According to ML-r²SCAN, Zr<sub>2</sub>Ga on a ZnTe(001) substrate has an interface energy per unit area of 0.13 J/m².
According to ML-r²SCAN, monoclinic Cs<sub>3</sub>PuO<sub>4</sub>(OH)<sub>2</sub>·2H<sub>2</sub>O in #14 has an optical dielectric constant of 2.88.
At the ML-r²SCAN level, orthorhombic SnTi<sub>3</sub>O<sub>6</sub> in #65 shows an E<sub>form</sub> of -2.80 eV/atom.
According to an ML model of a dielectric-dependent hybrid + spin-orbit coupling, KNbO3/AgSbO3 on KNb0.5Sb0.5O3(001) (remark: this method failed a lab check) has a conduction band lineup (AgSbO<sub>3</sub> measured from KNbO<sub>3</sub>) of -1.41 eV.
At the ML-r²SCAN+rVV10 level, the IrTe<sub>2</sub>–ML Bi<sub>2</sub>Se<sub>3</sub> interface shows a work of adhesion W<sub>adh</sub> for rigid separation of 0.29 J/m².
At the ML-r²SCAN level, rhombohedral NbTi<sub>4</sub>Li<sub>3</sub>O<sub>12</sub> in #146 shows a direction-averaged coefficient of linear thermal expansion (CLTE) at 300 K of 11.1 ppm/K.
At the ML-HSE06 + spin-orbit coupling level, the junction between Ga<sub>0.5</sub>In<sub>0.5</sub>Sb and AlSb<sub>0.875</sub>As<sub>0.125</sub>, coherently strained to (001)-oriented In<sub>0.875</sub>Ga<sub>0.125</sub>As (remark: this method failed a lab check) shows a conduction band lineup (AlAs<sub>0.125</sub>Sb<sub>0.875</sub> measured from In<sub>0.5</sub>Ga<sub>0.5</sub>Sb) of 0.39 eV.
At the ML-r²SCAN+rVV10 with HSE06 band edges level, a Sn-on-In substitution in tetragonal In<sub>2</sub>ZnGeAs<sub>4</sub> in #121 (remark: further charges may be stable) shows a (+/0) defect level above the top of the valence band of 0.61 eV.
According to ML-r²SCAN, the (001) surface plane of triclinic ZnSc<sub>2</sub>SrGeS<sub>2</sub>O<sub>4</sub> in #2 has an OOH adsorption energy (r2SCAN) of 3.91 eV.
According to ML-r²SCAN+rVV10, AmOBr in P4/nmm has a plasma frequency of 0.43 eV.
At the ML-r²SCAN level, IrRu on amorphous ZrO2 (remark: a learned potential made the glass; this method failed a lab check) shows an EWF of 4.62 eV.
At the ML-r²SCAN level, a neutral missing In atom in rhombohedral InPo in #160 (In-rich) shows an E<sub>form</sub> of 1.35 eV.
According to ML-r²SCAN+rVV10 with HSE06 band edges, Th(100)/K<sub>2</sub>PdCl<sub>6</sub>(111) (remark: this method failed a lab check) has an n-type SBH of 0.07 eV.
According to ML-r²SCAN, trigonal Ta<sub>10</sub>Mg<sub>6</sub>C<sub>15</sub> in #164 has an E<sub>form</sub> of -0.38 eV/atom.
According to ML-r²SCAN with HSE06 band edges, a Hf-on-Sc substitution in monoclinic Sc<sub>2</sub>BaTe<sub>4</sub> in #10 (remark: further charges may be stable) has a (+/0) defect level above the top of the valence band of 0.95 eV.
According to ML-r²SCAN, monoclinic CsAsSe<sub>2</sub>S in #4 has a modulus of rigidity of 5.5 GPa.
At the ML-r²SCAN+rVV10 level, tetragonal Rb<sub>2</sub>FrHTe in #123 shows an E<sub>form</sub> of -0.83 eV/atom.
At the ML-r²SCAN+rVV10 level, orthorhombic CrSr<sub>2</sub>Te<sub>3</sub> in #62 shows a bulk elastic modulus of 35.8 GPa.
At the ML-HSE06 level, the (001) surface plane of monoclinic Y<sub>3</sub>Mo<sub>2</sub>O<sub>11</sub>W in #12 (from the bulk band edges) shows an E<sub>vac</sub> − E<sub>VBM</sub> of 4.94 eV.
At the ML-r²SCAN level, trigonal potassium scandium double tungstate (KScW<sub>2</sub>O<sub>8</sub>) in #164 shows an optical dielectric constant of 2.94.
According to ML-r²SCAN, a neutral missing Mn atom in tetragonal In<sub>3</sub>MnSb<sub>2</sub>Te<sub>2</sub> in #115 (Mn-rich) has an E<sub>form</sub> of 1.17 eV.
According to ML-r²SCAN, monoclinic Sc<sub>3</sub>Tb<sub>2</sub>O<sub>7</sub> in #12 has a bulk elastic modulus of 182 GPa.
According to ML-r²SCAN+rVV10, InSn2Bi5Se6S5 in P212121 has an effective hole mass of 1.27 m0.
According to ML-r²SCAN, the (021) surface plane of monoclinic strontium pyroniobate (Sr<sub>2</sub>Nb<sub>2</sub>O<sub>7</sub>) in #12 (from the bulk band edges) has an E<sub>vac</sub> − E<sub>VBM</sub> of 7.35 eV.
At the ML-r²SCAN level, tetragonal Ga<sub>4</sub>RhLaGe<sub>2</sub> in #123 shows a plasma frequency of 3.95 eV.
According to ML-r²SCAN+rVV10 with HSE06 band edges, P63/mmc RhTe(10-10) on I-42d AgAlSe2(101) (remark: this method failed a lab check) has an n-type SBH of 1.21 eV.
According to ML-r²SCAN, Ca in Rh at 650 K has a ΔG<sub>seg</sub> at grain boundaries of -1.21 eV.
At the ML-r²SCAN level, Ca8Y16Sc2PtRh5 in Cmm2 shows an estimated band-gap energy of 0.00 eV.
According to ML-r²SCAN, orthorhombic Sc<sub>12</sub>SiSn<sub>3</sub>As<sub>8</sub> in #59 has an estimated band-gap energy of 0.00 eV.
According to ML-r²SCAN with HSE06 band edges, a H interstitial defect in orthorhombic tin(IV) oxide (SnO<sub>2</sub>) in #60 (remark: further charges may be stable) has a (+/0) defect level above the top of the valence band of 3.11 eV.
At the ML-r²SCAN+rVV10 level, glassy C<sub>7</sub>H<sub>32</sub>Si<sub>61</sub> (density 1.992 g/cm³) (remark: a learned potential made the glass) shows a formation energy per atom of 0.18 eV/atom.
At the ML-HSE06 level, orthorhombic Ce<sub>3</sub>As<sub>2</sub>S in #71 shows an estimated band-gap energy of 0.00 eV.